- trigonal VPaSiO6 (P312, trigonal), (2-1-12) face, from the bulk band edges: ML-HSE06 ionization energy 6.37 eV